compound  space group  method  result
monoclinic H2 Ni1 O6 Se2  P2_1/c, no. 14  ML-r2SCAN meta-GGA  hole mass 6 m_e
trigonal F6 Mn2 Pb1  P-31m, no. 162  ML-r2SCAN meta-GGA  hole mass 7 m_e
monoclinic F11 Mn2 Tl2 Yb1  P2_1, no. 4  ML-r2SCAN+U  hole mass 10 m_e
orthorhombic Br7 Cl5 Sr6  Amm2, no. 38  ML-r2SCAN+rVV10  hole mass 2.9 m_e
monoclinic Li2 Se3 Zr1  C2/m, no. 12  ML-r2SCAN meta-GGA  hole mass 0.7 m_e
orthorhombic Au1 Po1 Rb1  Pmma, no. 51  ML-r2SCAN+rVV10  hole mass 0.5 m_e
monoclinic Al1 F7 Tl4  P2_1/m, no. 11  ML-r2SCAN meta-GGA  hole mass 2.3 m_e
monoclinic Cs9 S3 Se2 Te4  C2/m, no. 12  ML-r2SCAN+rVV10  hole mass 4 m_e
orthorhombic Bi1 O8 P1 Rb2 W1  Ibca, no. 73  ML-r2SCAN meta-GGA  hole mass 2.5 m_e
hexagonal F5 Nb1 O2  P-6, no. 174  ML-r2SCAN+rVV10  hole mass 24 m_e
CuMgCa(PO4)3  Pmmm  ML-r2SCAN meta-GGA  hole mass 3.2 m_e
tetragonal Mo4 Na5 O16 Y1  I4_1/a, no. 88  ML-r2SCAN meta-GGA  hole mass 13 m_e
Tl5GaS4  R-3m  ML-r2SCAN+rVV10  hole mass 0.4 m_e
orthorhombic Fe3 Ga1 I16 K3 Na1  Ama2, no. 40  ML-r2SCAN+rVV10  hole mass 3.1 m_e
C22H18Cl4O4  C2/m  ML-r2SCAN+rVV10  hole mass 6 m_e
orthorhombic Au2 S4 Sn1 Sr1  C222_1, no. 20  ML-r2SCAN meta-GGA  hole mass 0.5 m_e
SrCaZnF6  P-31c  ML-r2SCAN meta-GGA  hole mass 19 m_e
monoclinic Na2 S3 Si2  C2/m, no. 12  ML-r2SCAN meta-GGA  hole mass 0.8 m_e
AlSeCl7  P1  ML-r2SCAN+rVV10  hole mass 8 m_e
monoclinic Al16 As1 In8 N23  Pm, no. 6  an ML model of a calculation of effective masses (r2SCAN on HSE06's structure, without spin-orbit coupling)  mean hole mass 1.5 mₑ
rhombohedral Cd1 K1 Mg1 S3 Se1 Y1  R3m, no. 160  ML-r2SCAN+rVV10  hole mass 1.0 m_e
rhombohedral Hf1 Mg1 N2  R-3m, no. 166  ML-HSE06 with spin-orbit coupling where it matters, averaged at 300 K, over all directions  mean hole mass in HSE06 0.7 mₑ
monoclinic Ga1 La1 Mg2 O5  P2_1/c, no. 14  ML-r2SCAN meta-GGA  hole mass 3 m_e
triclinic Mn1 O8 Ra4 Ti1  P-1, no. 2  ML-r2SCAN+U  hole mass 5 m_e
orthorhombic Ag3 Nb1 S2 Te2  Cmm2, no. 35  ML-r2SCAN+rVV10  hole mass 0.6 m_e
MnIn2Se2S2  C2  ML-r2SCAN+rVV10  hole mass 1.4 m_e
rhombohedral Bi1 Fe1 Te3  R-3, no. 148  ML-r2SCAN+U  hole mass 0.8 m_e
hexagonal Au1 Ge1 N1  P6_3mc, no. 186  ML-r2SCAN meta-GGA  hole mass 0.5 m_e
triclinic C10H6CoN6NaO8  P-1, no. 2  ML-r2SCAN+rVV10  hole mass 15 m_e
monoclinic Ag2 F6 Ru1  C2/m, no. 12  ML-r2SCAN meta-GGA  hole mass 7 m_e
orthorhombic Ga1 O6 Si2  Pbca, no. 61  ML-r2SCAN+U  hole mass 11 m_e
trigonal Al2 Ce1 K3 S10 Si1 Zr1  P-3, no. 147  ML-r2SCAN+rVV10  hole mass 42 m_e